Compound; Space group; System; Functional; Surface energy per unit area [J/m^2]
monoclinic NbNaS6(110) surface; Cc, No. 9; -; ML-r2SCAN; 0.17
orthorhombic Ag2GeSeS2(100) surface; Imm2, No. 44; -; ML-r²SCAN+rVV10; 0.41
monoclinic MoBa3O6(10-1) surface; P2_1/c, No. 14; -; ML-r²SCAN+rVV10; 0.85
CdCu2Ag3Pt7Au; P21/m; (30-1) surface; ML-r2SCAN; 1.36
cubic ordered Hf0.25Ti0.75N(110) surface; Pm-3m, No. 221; -; ML-r2SCAN; 2.16
orthorhombic RuTeS(102) surface; Pbca, No. 61; -; ML-r2SCAN; 1.08
orthorhombic Cr2MnN3(010) surface; C222_1, No. 20; -; ML-r2SCAN; 1.85
hexagonal Al2Fe3Y(10-11) surface; P6/mmm, No. 191; -; ML-r2SCAN; 1.90
Li6Pt2N3; Amm2; (113) surface; ML-r2SCAN; 0.76
tetragonal GaYO3(101) surface; I4/mcm, No. 140; -; ML-r2SCAN; 1.30
orthorhombic SnAgLi2(112) surface; Imm2, No. 44; -; ML-r2SCAN; 0.64
tetragonal PdSc2(100) surface; I4/mmm, No. 139; -; ML-r2SCAN; 1.43
orthorhombic potassium aurate(010) surface; Pmmm, No. 47; -; ML-r²SCAN+rVV10; 0.53
monoclinic Cr2Mo5V5(110) surface; C2/m, No. 12; -; ML-r2SCAN; 3.03
cubic NiFeV6(312) surface; Pm-3, No. 200; -; ML-r2SCAN; 3.01
tetragonal Ni12Ta3Ba2P5(001) surface; P4/mmm, No. 123; -; ML-r2SCAN; 0.50
orthorhombic BiOS(110) surface; Cmce, No. 64; -; ML-r²SCAN+rVV10; 0.58
Ga2AlTe3; C2/m; (20-1) surface; ML-r²SCAN+rVV10; 0.14
trigonal Pd5Y2Ge2(11-21) surface; P3m1, No. 156; -; ML-r2SCAN; 1.32
CoMg2; P4/mmm; (100) surface; ML-r2SCAN; 1.12
cubic PbMnZrO5(110) surface; Fm-3m, No. 225; -; ML-r²SCAN+U; 0.83
MgMn2F6; P-31m; (10-11) surface; ML-r2SCAN; 0.61
tetragonal SrSiAs2(110) surface; I-42d, No. 122; -; ML-r²SCAN+rVV10; 0.74
Mg6In5Al; Immm; (103) surface; ML-r2SCAN; 0.63